Calculated results with some random noise added

According to approximate r2SCAN, vacancy-mediated Cl_O (V_O partner) [+3] in zircon, ZrSiO4 has an energy barrier for diffusion (excluding formation) (in all three dimensions) of 3.39 eV.
At the approximate HSE06 level, the Mo interstitial carrying total charge 0 in diamond (remark: At the highest saddle the closed shell isn't the lowest electronic state) shows a diffusion barrier (in all three dimensions) of 4.09 eV.
According to approximate r2SCAN, La on interstitial sites [+3] in rutile TiO2 (remark: The r2SCAN search in the smaller supercell gave a path whose top lies 0.3 eV above this path's highest saddle in that same cell; r2SCAN's barrier changed by -0.38 eV from the smaller supercell to the larger, so it may not be converged in the cell's size; In r2SCAN a form with the displaced host atom further from the guest, or the host further rearranged, lies up to 0.7 eV below the lowest compact form) has a hopping barrier for long-range diffusion (in all three dimensions) of 1.56 eV.
According to approximate r2SCAN, the +2 state of Mo interstitial in Al2O3 (space group C2/m) (θ-phase, unpaired electrons: 2) has a long-range migration barrier (along [0 1 0]) of 1.03 eV.
According to approximate HSE06, In on interstitial sites in charge state +1 in CdTe (space group F-43m) (zinc-blende) has a rate-limiting migration barrier (in all three dimensions) of 0.67 eV.
At the approximate r2SCAN level, substitutional Cl on the O sublattice diffusing with a O vacancy [+3] in In2O3 (bixbyite) shows a migration enthalpy (in all three dimensions) of 1.42 eV.
At the approximate r2SCAN level, vacancy-assisted diffusion of substitutional vanadium on Rh sites in rhodium metal shows a migration energy (Em) for three-dimensional transport of 1.39 eV.
At the approximate r2SCAN level, Li(i) [+1] in BAs (space group F-43m) (zinc-blende) shows a hopping barrier for long-range diffusion (in all three dimensions) of 1.15 eV.